Crystal & Space group & Functional & Remark & Predicted band gap [eV] \\
\hline
monoclinic RbGaI₃ (rubidium gallium iodide) & P2₁/c & ML-hybrid DFT (HSE06) & - & 3.5 \\
orthorhombic tristrontium tungstate & Fmmm & ML-hybrid DFT (HSE06) & - & 4.3 \\
monoclinic Si₆H₆F₄N₂O₃ & P2₁ & ML-hybrid DFT (HSE06) & - & 5.9 \\
C10H20ClNO3 & P-1 & ML-hybrid DFT (HSE06) & - & 6.6 \\
Re2Sn2Bi2Rh6Au & P1 & ML-hybrid DFT (HSE06) & - & 0.0 \\
monoclinic Mg₂GaAsN₄ & C2/c & ML-hybrid DFT (HSE06) & - & 3.2 \\
MgVAsO6 & P-31c & ML-hybrid DFT (HSE06) & - & 2.9 \\
tetragonal ZnLu₂O₄ (zinc lutetium oxide) & I4₁/amd & ML-hybrid DFT (HSE06) & - & 4.3 \\
trigonal K₂VS₂F & P3̄m1 & ML-hybrid DFT (HSE06) & - & 1.8 \\
rhombohedral Al₇S₁₀ (aluminum sulfide) & R32 & ML-hybrid DFT (HSE06) & - & 3.8 \\
Cr2Sn2Te2Se3 & P-3m1 & ML-HSE06+D3 & - & 0.0 \\
hexagonal SmPdGe (samarium palladium germanide) & P6₃/mmc & ML-hybrid DFT (HSE06) & 4f levels left out & 0.0 \\